Rough figures, taken from calculations and perturbed at random.

The approximate hybrid DFT (HSE06) number for the pairing energy (Fermi level in the middle of the gap, isolated defects minus complex) of Al on Zn's site next to Mg on Zn's site in wurtzite ZnO (P63mc) is about -0.1 eV.
Checked the approximate r2SCAN+rVV10 with HSE06 band edges CBM of the film relative to the substrate for tetragonal AlInAs$_{2}$ (100) [zincblende (110)] on a cubic strontium selenide (100) substrate and got -0.63 eV.
Property: (-/0) defect level above the top of the valence band; system: a missing S atom in 2H-MoS$_{2}$; approximate DFT (r2SCAN) value: about 0.65 eV.
Evaluating the (+/2+) defect level above the top of the valence band for La at the Zr position in monoclinic HfZrO$_{4}$ (Pc, ordered alloy structure) (remark: the host may rearrange around La_Zr(+1); the host may rearrange around La_Zr(+2)) with approximate DFT (r2SCAN) gives about 0.67 eV.
Method: approximate DFT (r2SCAN); property: dopant segregation energy (interface minus Si bulk); structure: Sb in place of Ge or Si at the interface of Si0.75Ge0.25 on Si(001) (0.84×10¹⁴ per cm²) (remark: the alloy is an ordered stand-in); value: -0.03 eV.
We consider orthorhombic LaAsTe (001) on a cubic calcium sulfide (100) substrate, for which the approximate r2SCAN+rVV10 with HSE06 band edges CBM of the film relative to the substrate is about -0.46 eV.
Entry for a complex of C at the O position and Fe at the Ga position in β-Ga$_{2}$O$_{3}$ (C2/m): approximate PBE0 (0/+) defect level above the top of the valence band = 2.88 eV.
Method: approximate DFT (r2SCAN); property: interface segregation energy with respect to a bulk-like site in Si$_{0.75}$Ge$_{0.25}$; structure: indium occupying germanium or silicon sites at the interface of silicon grown on (001)-oriented Si$_{0.75}$Ge$_{0.25}$ (1.66×10¹⁴ atoms/cm²) (remark: the alloy is an ordered stand-in); value: 0.0 eV.
Using approximate DFT (r2SCAN), we find that the energy at the top of the highest solute-atom jump for diffusion of the Ga$_\text{Ti}$-V$_\text{Ti}$ complex in hexagonal Ti (P6$_{3}$/mmc, hcp) is about 1.68 eV.
According to approximate r2SCAN+rVV10 with HSE06 band edges, the CBM of the film relative to the substrate for rhombohedral CuRhO$_{2}$ (10-14) on a trigonal titanium disulfide (0001) substrate equals 0.99 eV.
Based on approximate DFT (r2SCAN), the metastable (0/+) defect level above the top of the valence band for a complex of F at the O position and Ga at the Mg position in rock-salt MgO is estimated at 4.1 eV.
The table lists the approximate DFT (r2SCAN) segregation energy at the most favourable site for Zr-doped Pd at 850 K as -0.13 eV.
The approximate hybrid DFT (HSE06) number for the pairing energy (B$_\text{Al}^{0}$ + Hf$_\text{Al}^{-}$ ⇌ (B$_\text{Al}$–Hf$_\text{Al}$)$^{-}$, isolated defects minus complex) of a complex of B at the Al position and Hf at the Al position in wurtzite AlN is 1.1 eV.
The approximate hybrid DFT (HSE06) data give the ΔE$_{m}$ for 3D migration for migration of the Sb interstitial in cubic C (Fd-3m, diamond-cubic, q = 0, unpaired electrons: 1) as 6.2 eV.
Applied to migration of the Cr interstitial in rhombohedral LaAlO$_{3}$ (R-3c, rhombohedral, q = +2, unpaired electrons: 4), approximate DFT (r2SCAN) gives the ΔE$_{m}$ for 3D migration as about 1.91 eV.
The approximate DFT (r2SCAN) result for the interface segregation energy with respect to a bulk-like site in Si$_{0.5}$Ge$_{0.5}$ of an interfacial Mg_Ge or Mg_Si defect in the Si$_{0.5}$Ge$_{0.5}$/Si(110) heterostructure (1.19×10¹⁴ atoms/cm²) (remark: another sort of site lies lower; the alloy is an ordered stand-in) is about -0.02 eV.
With approximate hybrid DFT (HSE06), the pairing energy (neutral defects, isolated defects minus complex) for a complex of a H interstitial and a H interstitial in monoclinic HfZrO$_{4}$ (Pc, ordered alloy structure) is 2.8 eV.
